| compound | symmetry | theory | long-wavelength limit of the optical refractive index n∞ |
|---|---|---|---|
| orthorhombic La₂ZrTe₅ | Pnma, orthorhombic | ML-r2SCAN shifted to the HSE06 gap | 3.52 |
| trigonal LiInPtF₆ | P3̄1c, trigonal | ML-r2SCAN shifted to the HSE06 gap | 1.64 |